Surrogate-model predictions

compound, theory, work of separation [J/m²]
tetragonal NbAs(001)/orthorhombic V2B3(010) interface, ML-predicted r2SCAN+rVV10, 4.57